Estimated by a model fitted to DFT

estimated r²SCAN+rVV10 gives a Heusler Co$_2$FeGa (111)/bcc W (111) stack an ideal work of separation of 5.9 J/m2. estimated r²SCAN+rVV10 gives an orthorhombic Nb$_2$B$_3$ (111)/tetragonal MoSi$_2$ (001) stack an ideal work of separation of 3.4 J/m2. estimated r²SCAN+rVV10 predicts that a tetragonal NbPd$_3$ (001)/trigonal AgScSe$_2$ (10$\bar{1}$4) stack (remark: this method failed a lab check: work of separation) has an ideal work of separation of 2.1 J/m2. estimated r²SCAN+rVV10 predicts that a cubic Mo$_3$Si (110)/hexagonal Re (0001) stack has an ideal work of separation of 5.1 J/m2. estimated r²SCAN+rVV10 predicts that a cubic TmMg (100)/cubic RbF (100) stack (remark: this method failed a lab check: work of separation) has an ideal work of separation of 0.6 J/m2. estimated r²SCAN+rVV10 predicts that a hexagonal WB$_2$ (0001)/hexagonal PtSn (10$\bar{1}$0) stack has an ideal work of separation of 3.2 J/m2. estimated r²SCAN+rVV10 predicts that a fcc Ni (100)/fluorite-type HgF$_2$ (110) stack (remark: this method failed a lab check: work of separation) has an ideal work of separation of 2.5 J/m2. estimated r²SCAN+rVV10 gives Fddd TiSi2(111) on I4/mcm Ta5Ge3(110) an ideal work of separation of 3.8 J/m2. estimated r²SCAN+rVV10 gives P42/mnm TaO2(100) on I-4 Ti3Ge(101) an ideal work of separation of 2.7 J/m2. estimated r²SCAN+rVV10 gives C2/m Al2O3(100) on Pnma SrHfO3(101) an ideal work of separation of 2 J/m2. estimated r²SCAN+rVV10 gives Fm-3m Mg2Sn(111) on F-43m CdTe(111)A an ideal work of separation of 0.9 J/m2. estimated r²SCAN+rVV10 gives an orthorhombic SrBi$_2$Ta$_2$O$_9$ (100)/rhombohedral CaCN$_2$ (01$\bar{1}$2) stack an ideal work of separation of 1 J/m2. estimated r²SCAN+rVV10 predicts that P63/mmc VP(10-10) on P42/mnm MgF2(100) (remark: this method failed a lab check: work of separation) has an ideal work of separation of 0.2 J/m2. estimated r²SCAN+rVV10 predicts that an orthorhombic Sr$_2$Si (010)/trigonal ZrS$_2$ (0001) stack has an ideal work of separation of 1.2 J/m2. estimated r²SCAN+rVV10 gives a cubic TiIr$_3$ (110)/hexagonal TaB$_2$ (10$\bar{1}$1) stack an ideal work of separation of 4.3 J/m2. estimated r²SCAN+rVV10 gives TiAl (101) on a TaC (110) substrate (remark: this method has passed no lab check, and failed one on pairs that react) an ideal work of separation of 4.4 J/m2. estimated r²SCAN+rVV10 gives I4/mmm VNi3(001) on I4/m Nb5Se4(110) an ideal work of separation of 2.6 J/m2. estimated r²SCAN+rVV10 gives a bcc V (110)/rhombohedral MgAl$_2$Se$_4$ (0001) stack (remark: this method failed a lab check: work of separation) an ideal work of separation of 0.9 J/m2. estimated r²SCAN+rVV10 gives a hexagonal Mg (0001)/antiperovskite K$_3$OI (100) stack (remark: this method failed a lab check: work of separation) an ideal work of separation of 1 J/m2. estimated r²SCAN+rVV10 predicts that CuAu (101) on an Y$_2$Si$_2$O$_7$ (110) substrate (remark: this method failed a lab check: a work of adhesion's change between two substrates) has an ideal work of separation of 0.9 J/m2. estimated r²SCAN+rVV10 predicts that a rhombohedral ScAlCO (10$\bar{1}$1)/monoclinic MgGeO$_3$ (110) stack has an ideal work of separation of 1.4 J/m2. estimated r²SCAN+rVV10 gives a tetragonal W$_2$B (101)/palmierite-type Sr$_3$V$_2$O$_8$ (01$\bar{1}$2) stack (remark: this method failed a lab check: work of separation) an ideal work of separation of 1.5 J/m2. estimated r²SCAN+rVV10 predicts that a rutile IrO$_2$ (101)/tetragonal TaP (001) stack has an ideal work of separation of 5.6 J/m2. estimated r²SCAN+rVV10 gives a cubic LaTe (100)/hexagonal CuS (0001) stack an ideal work of separation of 2.3 J/m2. estimated r²SCAN+rVV10 gives Fm-3m HfO2(111) on F-43m GaN(111)B an ideal work of separation of 3.1 J/m2. estimated r²SCAN+rVV10 gives a bcc Ta (100)/cubic InAs (110) stack (remark: this method failed a lab check: work of separation) an ideal work of separation of 2.9 J/m2. estimated r²SCAN+rVV10 gives a hexagonal YB$_2$ (10$\bar{1}$1)/cubic YPt$_3$ (111) stack an ideal work of separation of 3 J/m2. estimated r²SCAN+rVV10 gives a body-centered tetragonal In (101)/rhombohedral InF$_3$ (0001) stack (remark: this method failed a lab check: work of separation) an ideal work of separation of 0.6 J/m2. estimated r²SCAN+rVV10 predicts that C2/m CoGe(001) on P63/mmc Ti3AlC2(0001) has an ideal work of separation of 4.2 J/m2. estimated r²SCAN+rVV10 gives Fm-3m Ni(111) on Pm-3m CsAu(110) (remark: this method failed a lab check: work of separation) an ideal work of separation of 1.3 J/m2. estimated r²SCAN+rVV10 predicts that a monoclinic NbAs$_2$ (001)/CsCl-type NdCd (111) stack has an ideal work of separation of 3.3 J/m2. estimated r²SCAN+rVV10 predicts that R-3 ZnTiO3(0001) on P-3m1 CaMg2As2(0001) has an ideal work of separation of 1.5 J/m2.